Surrogate-model predictions for materials that may not exist (not first-principles results)

PdSn4/ZnS(110) interface; ML-r²SCAN; interfacial energy σ: 0.74 J m⁻²